Estimates for ideal, clean interfaces

bcc molybdenum(100) on hexagonal neodymium(0001) / ML-estimated r2SCAN+rVV10 / work of interfacial separation 3.4 J m⁻²
P63/mmc Cd(0001) on I41/amd Mo2N(001) / ML-estimated r2SCAN+rVV10 / work of interfacial separation 1.8 J m⁻²